A fitted model's guesses (not calculations):

| formula | symmetry | case | functional | remark | result |
|---|---|---|---|---|---|
| amorphous GeSiO4 on InGaAs2 | - | - | ML-r2SCAN with hybrid band edges | a learned potential made the glass; this method failed a lab check | conduction band offset (GeSiO$_{4}$ relative to InGaAs$_{2}$) 2.99 eV |
| ScNiBi | F$\bar{4}$3m | substitutional Co impurity at the Bi site | ML-HSE06 | further charges may be stable | ε(0/-1) − E$_{v}$ 0.01 eV |